Machine-learning estimates, not calculations

Calculations on Fdd2 Ag2O3(010) on P63mc ZnO(11-20) with ML-estimated r²SCAN+rVV10 yield a work of separation W_sep of 1.56 J m-2. Calculations on niobium arsenide (001)/YGe3 (001) with ML-estimated r²SCAN+rVV10 yield a work of separation W_sep of 3.32 J m-2. With ML-estimated r²SCAN+rVV10, we obtain for CdZnTe2 (112) [zincblende (110)]/zinc pyrovanadate (110) a work of separation W_sep of 0.39 J m-2. With ML-estimated r²SCAN+rVV10, we obtain for hafnium carbide (100)/Nb5Te4 (110) a work of separation W_sep of 0.87 J m-2. With ML-estimated r²SCAN+rVV10, we obtain for molybdenum (111)/bismuth (0001) a work of separation W_sep of 2.17 J m-2. With ML-estimated r²SCAN+rVV10, we obtain for Ir3Si4 (100)/sodium chloride (100) (remark: this method failed a lab check: work of separation) a work of separation W_sep of 0.35 J m-2. With ML-estimated r²SCAN+rVV10, we obtain for PdHg (110)/silver aluminum telluride (110) (remark: this method failed a lab check: work of separation) a work of separation W_sep of 0.9 J m-2. Calculations on ThNi2 (10-11)/Hf3AlN (021) with ML-estimated r²SCAN+rVV10 yield a work of separation W_sep of 3.47 J m-2. With ML-estimated r²SCAN+rVV10, we obtain for platinum manganese (101)/Rb2P3 (001) (remark: this method failed a lab check: work of separation) a work of separation W_sep of 0.54 J m-2. With ML-estimated r²SCAN+rVV10, we obtain for P63/mmc MoS2(0001) on R-3 MgPdF6(01-12) a work of separation W_sep of 0.28 J m-2. With ML-estimated r²SCAN+rVV10, we obtain for molybdenum (110)/RbTbS2 (10-14) (remark: this method failed a lab check: work of separation) a work of separation W_sep of 1.56 J m-2. With ML-estimated r²SCAN+rVV10, we obtain for tetragonal yttrium disilicide (101)/Mo2GaC (0001) a work of separation W_sep of 3.95 J m-2.